These calculated values have been blurred a little, so none is exact.

Evaluating the migration barrier along [0 0 1] for Ru diffusing interstitially in α-quartz GeO₂ (q = +2, unpaired electrons: 2) (remark: If the spin changes on the way, to 4 unpaired electrons, the barrier in r2SCAN could be as low as 0.44 eV; If the spin changes on the way, to 4 unpaired electrons, the barrier in HSE06 could be as low as 0.42 eV) with approximate HSE06 gives 0.3 eV.
Approximate HSE06 | N migration by the vacancy mechanism in GaP (F-43m, zinc-blende, on P's site, paired with a vacancy of P, charge -1) | migration energy (E_m) for three-dimensional transport | about 2.93 eV
For Si migration by the vacancy mechanism in TiO2 (I41/amd, anatase, on Ti's site, paired with a vacancy of Ti, charge -4), the migration barrier along [1 0 0] at the approximate r²SCAN level of theory is about 2.58 eV.
Q: What is the approximate HSE06 migration energy for two-dimensional diffusion in the (0 0 1) plane for Hf diffusing interstitially in tetragonal OSn (q = +2) (remark: r2SCAN's barrier changed by +0.37 eV from the smaller supercell to the larger, so it may not be converged in the cell's size; In r2SCAN a form with the displaced host atom further from the guest, or the host further rearranged, lies up to 0.5 eV below the lowest compact form)? A: 2.56 eV.
Evaluating the migration energy (E_m) for three-dimensional transport for Cu migration by the vacancy mechanism in Ru (P63/mmc, hcp, on Ru's site, paired with a vacancy of Ru) with approximate r²SCAN gives about 2.20 eV.
Approximate r²SCAN puts the migration energy (E_m) for three-dimensional transport for H diffusing interstitially in diamond-cubic Ge (q = -1) at 0.73 eV.
Property: migration energy (E_m) for three-dimensional transport; system: Cl migration by the interstitial mechanism in AlN (P63mc, wurtzite, charge +1); approximate r²SCAN value: 1.58 eV.
We consider Ar diffusing interstitially in α-quartz GeO₂ (q = 0), for which the approximate HSE06 migration barrier along [0 0 1] is about 0.1 eV.
At the approximate HSE06 level, the migration barrier along [0 0 1] for Ti diffusing interstitially in β-N₄Si₃ (q = +2, unpaired electrons: 2) is 0.79 eV.
Within the approximate r²SCAN approximation, the migration energy (E_m) for three-dimensional transport for Ar diffusing interstitially in garnet Al₅O₁₂Y₃ (q = 0) (remark: In r2SCAN a form with the displaced host atom further from the guest, or the host further rearranged, lies up to 0.5 eV below the lowest compact form) takes the value about 0.2 eV.
If approximate HSE06 is used for vacancy-assisted diffusion of substitutional Ge on Y sites in bixbyite O₃Y₂ (q = -2), the resulting migration energy (E_m) for three-dimensional transport is about 3.0 eV.
System: In diffusing interstitially in zinc-blende CdTe (q = +1); functional: approximate r²SCAN; migration energy (E_m) for three-dimensional transport: 0.5 eV.
The approximate r²SCAN result for the migration energy for two-dimensional diffusion in the (0 0 1) plane of vacancy-assisted diffusion of substitutional S on O sites in wurtzite OZn (q = +2) is 1.4 eV.
We report the approximate r²SCAN migration energy for two-dimensional diffusion in the (0 0 1) plane for Hf migration by the interstitial mechanism in SiC (P63mc, 4H, charge +4) as about 2.49 eV.
